Formula, Symmetry, System, Theory, Remark, Result
KMn(CN)3, P21/c, -, ML-r2SCAN shifted to the HSE06 gap, -, direct-transition absorption onset at α = 1 × 10⁴ cm⁻¹ 2.05 eV
Sr₂Mg₂Cu, C2/c, -, ML-DFT (r2SCAN), -, ρλ product along the least favorable axis 28.1 ×10⁻¹⁶ Ω m²
Hf2MgTaSbN2, Pc, -, ML-DFT (r2SCAN), -, imaginary part of the relative permittivity at 633 nm 16.4
Mn₂₁Cr₃BiAs₇H₈, R3m, -, ML-DFT (r2SCAN), -, CIELAB lightness L* 73.3
(0001)-oriented Ti₃VC₄ surface, R-3m, -, ML-DFT (r2SCAN), -, directionally averaged tensile surface stress -2.25 N/m
Pd₂Cl₃F, C2/m, -, ML-DFT (r2SCAN), -, r2SCAN band gap before spin-orbit correction 1.06 eV
SnGeF₄, P2₁, at a temperature of 300 K, ML-DFT (r2SCAN), -, κ-weighted median phonon relaxation time 4.01 ps
Ca2Pd3As, Pmm2, -, ML-DFT (r2SCAN), -, DOS(EF) 0.393 per eV per atom
Ca₉MgZn₇Ga₂, Pmn2₁, -, ML-DFT (r2SCAN), -, real part of the dielectric function at 633 nm -8.2
C₃H₆BiI₂NS₂, C2/c, -, ML-r2SCAN+rVV10, -, energy of the next conduction band above the lowest one 0.00 eV
ScSbSe₃S, P-1, chlorine atom occupying a sulfur lattice site, ML-hybrid DFT (HSE06), further charges may be stable, (0/+1) thermodynamic transition level below the conduction band edge 0.08 eV
SmRhCl₆, R-3, -, ML-r2SCAN + spin-orbit coupling, -, valence-band spin-splitting energy 0.00 meV
SnGeC₂, Pm, -, ML-r2SCAN+rVV10, -, energy of the next conduction band above the lowest one 1.29 eV
melt-quenched amorphous Si₂₃.₈Sc₁₇.₃O₂₉.₄N₂₉.₄, -, -, ML-r2SCAN+rVV10, a learned potential made the glass, cation coordination number (mean) 4.68
KAuMg11O10F4, P-3m1, -, ML-DFT (r2SCAN), -, Young's modulus (Y) 169 GPa
CdScHfS₄, Imma, -, ML-DFT (r2SCAN), -, interband part of Im ε(ω) at a photon energy of 3 eV 1.68